Machine-learning estimates for real and hypothetical materials (not simulated directly).

crystal; space group; case; method; remark; result
Ba0.5Ca0.5TiO3/LaAl0.5Sc0.5O3 on KTaO3(001); -; -; an ML model of a dielectric-dependent hybrid+SOC; this method failed a lab check; valence band offset of the first layer with respect to the second layer 0.23 eV
RbLuNiO3; Cmcm; -; ML-HSEsol; -; static dielectric constant 11.0
Rh (100) contact to 1L-Bi2Se3; -; -; ML-r2SCAN+rVV10; -; ideal work of separation (unrelaxed) 3.67 J/m2
Cs3TaTe4; Pnma; -; ML-r2SCAN+rVV10; -; estimated bandgap energy 1.92 eV
Mg2FeH6(331) slab; Fm-3m; from the bulk band edges; ML-DFT-HSE06; -; ionization energy 6.32 eV
Zn3WN4(210) slab; P-43m; -; an ML model of the study of adsorption in HSE06 (starting from r2SCAN's structures); -; energy of hydrogen adsorption with the Heyd–Scuseria–Ernzerhof (HSE06) functional -0.86 eV
P63/mmc Os(0001) on Ibam SiSe2(100); -; -; ML-r2SCAN+rVV10; this method failed a lab check; W_sep 1.48 J/m2
Ga4SiO8; C2/m; Br on O's site; ML-r2SCAN with HSE06 band edges; further charges may be stable; E(0/1-) - E_VBM 4.00 eV
HoGaBr6; R-3m; -; ML-r2SCAN+rVV10; -; E_form -1.45 eV/atom
Ho on AlGaN2(0001); -; -; ML-r2SCAN with HSE06 band edges; "this method failed a lab check; 4f levels left out"; n-SBH 1.13 eV
Na4ZnIn6Ge2Se16; R3m; -; ML-r2SCAN+rVV10; -; shear elastic modulus 14.2 GPa
AlAsTe3; P2_1/m; at T = 300 K; ML-r2SCAN+rVV10; -; isotopically pure κ_ph 1.62 W m-1 K-1
BaMgN2Ga4; Amm2; -; ML-DFT-r2SCAN; -; estimated bandgap energy 0.00 eV
a-Te-Ge-Sb (26 at.% Ge and 12 at.% Sb, balance Te); -; -; ML-r2SCAN+rVV10; a learned potential made the glass; modulus of elasticity 22.6 GPa
PbWO4; P1; -; ML-DFT-r2SCAN; -; incompressibility 56 GPa
Ni4Au4Cd(301) slab; I4/mmm; -; ML-DFT-r2SCAN; -; WF 4.81 eV